Machine-learning estimates for real and hypothetical materials

amorphous Hf41Zn41Ga18 oxide; ML-r2SCAN+rVV10 (remark: a learned potential made the glass); mean bond length 2.029 Å
amorphous Si18.5Al14.2B3.6O63.7; ML-r2SCAN+rVV10 (remark: a learned potential made the glass); mean bond length 1.666 Å
aluminum-cobalt-phosphorus glass (62 at.% Al, 28 at.% Co and 10 at.% P); ML-DFT (r2SCAN) (remark: a learned potential made the glass); mean bond length 2.656 Å
amorphous cobalt-hydrogen (85 at.% Co and 15 at.% H, density 2.285 g/cm³); ML-r2SCAN+rVV10 (remark: a learned potential made the glass); mean bond length 2.239 Å
amorphous Ta22.8Al8O69.1; ML-r2SCAN+rVV10 (remark: a learned potential made the glass); mean bond length 1.917 Å
amorphous copper-germanium-antimony-tellurium (11 at.% Cu, 16 at.% Ge, 12 at.% Sb and 61 at.% Te); ML-r2SCAN+rVV10 (remark: a learned potential made the glass); mean bond length 2.746 Å
iron-cobalt-zirconium-aluminum glass (46 at.% Fe, 29 at.% Co, 13 at.% Zr and 12 at.% Al); ML-DFT (r2SCAN) (remark: a learned potential made the glass); mean bond length 2.665 Å
amorphous Mg44Si39Ga17 oxide; ML-r2SCAN+rVV10 (remark: a learned potential made the glass); mean bond length 1.860 Å
iron-molybdenum-boron glass (89 at.% Fe, 6 at.% Mo and 5 at.% B); ML-DFT (r2SCAN) (remark: a learned potential made the glass); mean bond length 2.583 Å
amorphous Bi18.7La12.5Ti5.1Al2.7O61; ML-r2SCAN+rVV10 (remark: a learned potential made the glass); mean bond length 2.284 Å
amorphous N69Sn31 oxide; ML-r2SCAN+rVV10 (remark: a learned potential made the glass); mean bond length 1.863 Å
amorphous Al62B31Ni7 oxide; ML-r2SCAN+rVV10 (remark: a learned potential made the glass); mean bond length 1.724 Å
amorphous P16.5Ti14.1O69.4; ML-r2SCAN+rVV10 (remark: a learned potential made the glass); mean bond length 1.749 Å
amorphous Zn62Si16Sb14Sn8 oxide; ML-r2SCAN+rVV10 (remark: a learned potential made the glass); mean bond length 1.950 Å
amorphous germanium-arsenic-selenium (38 at.% Ge, 8 at.% As and 54 at.% Se); ML-r2SCAN+rVV10 (remark: a learned potential made the glass); mean bond length 2.429 Å
amorphous Ca29.6Zr11.6Nb1.7O57.1; ML-r2SCAN+rVV10 (remark: a learned potential made the glass); mean bond length 2.312 Å
amorphous Hf31.8Zr3.9O50.2N14.1; ML-r2SCAN+rVV10 (remark: a learned potential made the glass); mean bond length 2.125 Å
amorphous antimony-tellurium-selenium (34 at.% Sb, 48 at.% Te and 18 at.% Se); ML-r2SCAN+rVV10 (remark: a learned potential made the glass); mean bond length 2.828 Å
amorphous gallium-germanium-antimony-sulfur (16 at.% Ga, 38 at.% Ge, 19 at.% Sb and 27 at.% S); ML-r2SCAN+rVV10 (remark: a learned potential made the glass); mean bond length 2.490 Å
amorphous Ba24.7P14.5O60.9; ML-r2SCAN+rVV10 (remark: a learned potential made the glass); mean bond length 2.476 Å
amorphous Al70In19W11 oxide; ML-r2SCAN+rVV10 (remark: a learned potential made the glass); mean bond length 1.891 Å
amorphous Ti20.3Ta5.7B5.3Zr2O66.7; ML-r2SCAN+rVV10 (remark: a learned potential made the glass); mean bond length 1.901 Å
amorphous tantalum-selenium-sulfur (9 at.% Ta, 75 at.% Se and 16 at.% S); ML-r2SCAN+rVV10 (remark: a learned potential made the glass); mean bond length 2.360 Å
amorphous Nb51Co49 oxide; ML-r2SCAN+rVV10 (remark: a learned potential made the glass); mean bond length 1.970 Å